Estimated by a model fitted to DFT

With ML-predicted r2SCAN+rVV10, we obtain for CaF2-type NiSi$_{2}$(111) on body-centered cubic Mo(110) a work of separation per unit area of 3.88 J/m^2.
Calculations on Pm-3m TiIr3(111) on P63/mmc Os(10-11) with ML-predicted r2SCAN+rVV10 yield a work of separation per unit area of 6.33 J/m^2.
Calculations on Pm-3m TmTl(111) on Fd-3m Si(100) with ML-predicted r2SCAN+rVV10 (remark: this method failed a lab check: work of separation) yield a work of separation per unit area of 2.55 J/m^2.
With ML-predicted r2SCAN+rVV10, we obtain for hexagonal Cr$_{2}$AlC(0001) on body-centered cubic Nb(110) a work of separation per unit area of 5.14 J/m^2.
Calculations on hexagonal Co(10$\bar{1}$1) on A15 Cr$_{3}$Si(100) with ML-predicted r2SCAN+rVV10 yield a work of separation per unit area of 4.92 J/m^2.
With ML-predicted r2SCAN+rVV10, we obtain for cubic Pd$_{3}$Sn(110) on orthorhombic LaScO$_{3}$(100) (remark: this method failed a lab check: work of separation) a work of separation per unit area of 1.45 J/m^2.
Calculations on C2/c PrNbO4(22-1) on R-3m MgAl2Se4(0001) with ML-predicted r2SCAN+rVV10 yield a work of separation per unit area of 0.42 J/m^2.
With ML-predicted r2SCAN+rVV10, we obtain for P4/mbm YB4(001) on Fm-3m TaC(100) a work of separation per unit area of 2.34 J/m^2.
With ML-predicted r2SCAN+rVV10, we obtain for AlB2-type ThNi$_{2}$(10$\bar{1}$1) on orthorhombic SrSn(001) a work of separation per unit area of 1.46 J/m^2.
Calculations on hexagonal Cr$_{2}$AlC(0001) on hexagonal ZrNi$_{3}$(10$\bar{1}$0) with ML-predicted r2SCAN+rVV10 yield a work of separation per unit area of 5.07 J/m^2.
Calculations on rhombohedral PdCoO$_{2}$(0001) on MgCu2-type HfMo$_{2}$(110) with ML-predicted r2SCAN+rVV10 yield a work of separation per unit area of 5.74 J/m^2.
Calculations on orthorhombic Li$_{2}$PdO$_{2}$(001) on rhombohedral CuRhO$_{2}$(10$\bar{1}$4) with ML-predicted r2SCAN+rVV10 yield a work of separation per unit area of 0.9 J/m^2.
Calculations on CuZn(110) on Ti-terminated TiB$_{2}$(0001) with ML-predicted r2SCAN+rVV10 (remark: this method has passed no lab check, and failed one on pairs that react) yield an interface separation energy of 4.1 J/m^2.
Calculations on Sn(100) on zinc blende-type SiC(110) with ML-predicted r2SCAN+rVV10 (remark: this method failed its lab check) yield an interface separation energy of 1.83 J/m^2.
With ML-predicted r2SCAN+rVV10, we obtain for Hf(0001) on ZrC(001) (remark: this method has passed no lab check, and failed one on pairs that react) an interface separation energy of 3.16 J/m^2.
With ML-predicted r2SCAN+rVV10, we obtain for cubic LaRh$_{2}$(111) on body-centered cubic Mo(100) a work of separation per unit area of 3.56 J/m^2.
With ML-predicted r2SCAN+rVV10, we obtain for hexagonal Tb(0001) on L12 TmIn$_{3}$(100) a work of separation per unit area of 2.53 J/m^2.
Calculations on Pnma Ni2Si(001) on R-3c Ga2O3(01-12) with ML-predicted r2SCAN+rVV10 (remark: this method failed a lab check: work of separation) yield a work of separation per unit area of 1.88 J/m^2.
Calculations on hexagonal ScB$_{2}$(0001) on MAX-phase Zr$_{2}$InN(0001) with ML-predicted r2SCAN+rVV10 yield a work of separation per unit area of 7.77 J/m^2.
Calculations on hexagonal AuSn(10$\bar{1}$0) on hexagonal LaSeF(10$\bar{1}$0) with ML-predicted r2SCAN+rVV10 (remark: this method failed a lab check: work of separation) yield a work of separation per unit area of 0.38 J/m^2.
Calculations on trigonal SiTe$_{2}$(0001) on monoclinic MgV$_{2}$O$_{6}$(001) with ML-predicted r2SCAN+rVV10 (remark: this method failed a lab check: work of separation) yield a work of separation per unit area of 0.26 J/m^2.
With ML-predicted r2SCAN+rVV10, we obtain for orthorhombic MgB$_{4}$(100) on cubic GaSb(111)B a work of separation per unit area of 1.14 J/m^2.
With ML-predicted r2SCAN+rVV10, we obtain for Ca(111) on MoSi2(101) (molybdenum disilicide structure) (remark: this method has passed no lab check, and failed one on pairs that react) an interface separation energy of 2.35 J/m^2.
With ML-predicted r2SCAN+rVV10, we obtain for orthorhombic YGe$_{3}$(010) on cubic TmAu(100) a work of separation per unit area of 3.16 J/m^2.